Surrogate-model predictions

Magnesium substituting for strontium adjacent to silicon substituting for titanium in tetragonal TiSrO3 was studied in ML-estimated HSE, where its pair binding energy (E_F at midgap, isolated defects minus complex) equals -0.06 eV. Within ML-predicted r²SCAN, V_Au-mediated C_Au diffusion in fcc Au is found to have a migration barrier of 0.45 eV. Within ML-predicted HSE, Zn on Si's site next to interstitial Cu in ZrSiO4 in I41/amd (remark: shallow levels aren't counted) is found to have a (-/0) charge transition level above the VBM of 3.2 eV. Within ML-estimated HSE, boron substituting for silicon adjacent to a silicon monovacancy in β-Si3N4 (remark: shallow levels aren't counted) is found to have a (4-/3-) charge transition level above the VBM of 3.55 eV.